Surrogate-model predictions

Compound; Functional; Remark; Work of separation [J/m²]
film of cubic SrHg (111) on rhombohedral boron suboxide (0001); ML-r²SCAN+rVV10; this method failed a lab check: work of separation; 2.95
film of orthorhombic titanium monosilicide (210) on cubic tantalum (100); ML-r²SCAN+rVV10; -; 3.62
Fdd2 Au2O3(010) on I41/amd TiO2(101); ML-r²SCAN+rVV10; -; 2.28
film of orthorhombic Cu3Sn (100) on cubic YRh2 (111); ML-r²SCAN+rVV10; -; 3.04
I41/amd Sn(100) on I4/mmm TiGa3(001); ML-r²SCAN+rVV10; -; 1.89
film of rhombohedral thallium antimony telluride (0001) on hexagonal silicon nitride (10-10); ML-r²SCAN+rVV10; -; 0.56
film of cubic PtSn2 (111) on hexagonal copper(II) sulfide (0001); ML-r²SCAN+rVV10; -; 1.08
film of hexagonal scandium diboride (10-11) on cubic PtIn2 (111); ML-r²SCAN+rVV10; -; 1.77
film of tetragonal NbPd3 (112) on tetragonal titanium hydride (101); ML-r²SCAN+rVV10; -; 2.85
film of orthorhombic CsCuO (010) on cubic KHgF3 (110); ML-r²SCAN+rVV10; -; 0.69
Pm-3m NbRh3(111) on Pmmn RuB2(100); ML-r²SCAN+rVV10; -; 4.63
film of tetragonal trinickel phosphide (110) on cubic potassium magnesium fluoride (100); ML-r²SCAN+rVV10; this method failed a lab check: work of separation; 0.51